Output of a DFT surrogate for possibly hypothetical materials (not simulated directly)

ML-HSE06 + spin-orbit coupling run on In0.0625Al0.0625Ga0.875Sb/GaAs0.1875Sb0.8125 heterojunction on InP(001) (remark: this method failed a lab check) finished: electron barrier from In0.0625Al0.0625Ga0.875Sb into GaAs0.1875Sb0.8125 = -0.13 eV
ML-r2SCAN meta-GGA run on Tl3NbO7 in P-1 finished: predicted energy gap = 0.78 eV